V6MoRh (Pm-3)
functional: ML-DFT-r2SCAN
shear modulus of elasticity: 80 GPa

Ta2Si on AlSb(001)
functional: ML-DFT-r2SCAN
interfacial energy σ: 1.5 J/m^2